Estimated by a model fitted to DFT

compound; theory; remark; work of separation [J/m^2]
HfC(100)/GeAsSe(001) stack; ML-estimated r2SCAN+rVV10; this method failed a lab check: work of separation; 0.5
PrMg2(100)/CsBr(110) stack; ML-estimated r2SCAN+rVV10; this method failed a lab check: work of separation; 0.5
tetragonal ZrO2(100)/Bi2Te2S(0001) stack; ML-estimated r2SCAN+rVV10; -; 0.5
FeNi3(110)/RbYS2(10-14) stack; ML-estimated r2SCAN+rVV10; this method failed a lab check: work of separation; 1.1
Au(110)/AlF3(01-12) stack; ML-estimated r2SCAN+rVV10; this method failed a lab check: work of separation; 0.4
I4/mmm La2BiO2(101) on Pnma CaSnO3(010); ML-estimated r2SCAN+rVV10; this method failed a lab check: work of separation; 2
Rh(110)/CuAu(110) stack; ML-estimated r2SCAN+rVV10; -; 3.7
Pbam Y4C5(010) on Cmcm TaB(001); ML-estimated r2SCAN+rVV10; -; 3.6
P6/mmm ThIr5(10-10) on Fd-3m LuRh2(111); ML-estimated r2SCAN+rVV10; -; 4.4
ZrGe2(010)/InSb(110) stack; ML-estimated r2SCAN+rVV10; this method failed a lab check: work of separation; 1.2
P63/mmc Co(0001) on P4/mmm TiAl(101); ML-estimated r2SCAN+rVV10; -; 4.4
tugarinovite-type WO2(100)–Ce(111) interface; ML-estimated r2SCAN+rVV10; this method has passed no lab check, and failed one on pairs that react; 2.6